Formula & Symmetry & Functional & Remark & Maximum zone-center phonon frequency (no LO-TO splitting) [1/cm] \\
\hline
MgCuZn & P$\bar{4}$m2, no. 115 & ML-r2SCAN meta-GGA & without LO-TO splitting & 264 \\